Estimates, from a fitted model

Columns: ML-estimated conduction-band effective mass [m_e]; ML-estimated energy gap [electronvolts]; ML-estimated melting point [K]; ML-estimated formation energy [eV/at.]; ML-estimated heat conductivity [W/(m K)]
Mg1.15In1.7Sn0.1425Hf0.0075O4 = 0.29 4.0 2046 -2.30 6.0
KNa₃MoO₅ (C2/m, #12) = 6.8 3.7 1042 -2.06 1.8
MgCr₂Se₄ = 0.49 1.4 1541 -0.93 3.3
RbSe = 0.56 1.9 883 -1.09 0.8
Cs₂.₁K₀.₉BiO₃ = 1.5 3.1 957 -1.54 0.64
In7S10 (R32) = 0.19 2.1 1247 -0.74 1.9
NaBaAs = 0.24 1.1 1372 -0.99 1.4
BeGeAs₂ = 0.35 1.4 1392 -0.21 37
NiF = 2.1 2.7 1190 -1.41 32
Cd0.56P0.44Se2 = 0.40 2.2 907 -0.35 1.0
Li₂La₂TeH₈O₁₀ = 1.6 4.4 870 -1.85 1.0
AgGa₅Se₈ = 0.16 1.9 1246 -0.68 1.6
Si0.001B0.999 = 0.9 2.1 2311 -0.08 74
Mg₃PCl₃ = 0.50 3.9 1247 -1.73 2.7
Ca₆P₂Ir₃O₁₇ = 3.9 1.2 1654 -2.49 2.6
Co₂La₆Hg₃S₂Se₁₂ = 2.3 1.1 1401 -1.50 0.68
RbSrAs = 0.18 1.1 1273 -0.92 1.1
BH₆O₄Cl = 0.55 7.1 482 -1.34 1.6
Ir0.637Tb0.273Se2 = 0.68 0.9 1493 -0.74 2.8
chalcopyrite ZnSiSb₂ = 0.23 1.2 942 -0.06 12
Eu₀.₀₄TePb₀.₉₆ = 0.062 0.38 1213 -0.42 1.7
ZnCd₂Te₃ = 0.11 1.7 1294 -0.53 2.5
Ba₂Te₆Sn₅S₄ = 0.36 1.1 1015 -0.78 0.52